Machine-learning estimates, not calculations

wurtzite GaN in P63mc, Al on Ga's site next to La on Ga's site | ML-estimated DFT-HSE06 | binding energy Eb (neutral pair from neutral constituents, positive = bound): 0.07 eV
cubic Sc₂O₃ in Ia-3, no. 206, defect pair of a silicon atom occupying an oxygen lattice site and a barium atom occupying a scandium lattice site | ML-predicted DFT-HSE06 | binding energy Eb (Ba(Sc)⁻ + Si(O)²⁻ → (Ba(Sc)-Si(O))³⁻, positive = bound): -0.27 eV
zinc-blende GaAs in F-43m, no. 216, defect pair of a cobalt interstitial defect and a magnesium atom occupying a gallium lattice site | estimated DFT-HSE06 | binding energy Eb (Mg(Ga)⁻ + Coᵢ⁺ → (Mg(Ga)-Coᵢ)⁰, positive = bound): 0.47 eV
monoclinic HfO₂ in P2₁/c, no. 14, defect pair of a lithium interstitial defect and a fluorine interstitial defect | surrogate DFT-HSE06 | binding energy Eb (neutral pair from neutral constituents, positive = bound): 4.83 eV
anatase (TiO₂), defect pair of a lithium interstitial defect and a sulfur atom occupying an oxygen lattice site | ML-estimated DFT-HSE06 | binding energy Eb (S(O)²⁺ + Liᵢ⁺ → (S(O)-Liᵢ)³⁺, positive = bound): -0.09 eV
zinc-blende BN, defect pair of a missing nitrogen atom and a magnesium atom occupying a boron lattice site | ML-DFT-HSE06 | binding energy Eb (neutral pair from neutral constituents, positive = bound): 7.07 eV
zinc-blende GaP, defect pair of a cobalt interstitial defect and a germanium atom occupying a gallium lattice site | ML-predicted DFT-HSE06 | binding energy Eb (Ge(Ga)⁺ + Coᵢ⁺ → (Ge(Ga)-Coᵢ)²⁺, positive = bound): -0.42 eV
monoclinic ZrO₂, defect pair of an iron interstitial defect and a silicon atom occupying a zirconium lattice site | surrogate DFT-HSE06 | binding energy Eb (Si(Zr)⁰ + Feᵢ²⁺ → (Si(Zr)-Feᵢ)²⁺, positive = bound): 1.18 eV